Learned estimates of DFT results for real and hypothetical materials:

La3Y4In4 (Immm) by ML-r²SCAN => elastic stiffness C44 22.9 GPa
Nb4CoIr6Pt6 (I4/mmm) by ML-r²SCAN => elastic stiffness C44 176.8 GPa
La3CuPd3 (Imm2) by ML-r²SCAN => elastic stiffness C44 14.4 GPa
orthorhombic YS2O (Cmcm) by ML-r²SCAN+rVV10 => elastic stiffness C44 23.0 GPa
monoclinic Sr2LaSbO6 (Pc) by ML-r²SCAN => elastic stiffness C44 56.3 GPa
tetragonal SrAu3In4 (P4/mmm) by ML-r²SCAN => elastic stiffness C44 22.1 GPa
tetragonal YMoSi (P4/nmm) by ML-r²SCAN => elastic stiffness C44 64.9 GPa
hexagonal La3Au7Sn3 (P63/m) by ML-r²SCAN => elastic stiffness C44 23.5 GPa